ML estimates for possibly hypothetical materials (not first-principles results)

Task: estimate the ML-r2SCAN+rVV10 result for amorphous Hf68Mo28Zn4 oxide (remark: a learned potential made the glass).
Answer: energy of formation ΔE_f -3.21 eV/atom

Q: What does ML-r2SCAN+rVV10 with HSE06 band edges give for OsAs2(010) (Pnnm)/bismuth selenide (0001) (R-3m)?
A: The valence-band edge of OsAs2 above that of Bi2Se3 is 0.00 eV.

Task: estimate the ML-DFT (r2SCAN) result for the (101) surface of Sr3ReN4 (Fmm2).
Answer: surface energy γ 0.72 J m-2

Task: estimate the ML-DFT (r2SCAN) result for rhombohedral Sc2Mn2AgRh3 (#146).
Answer: G-modulus 51 GPa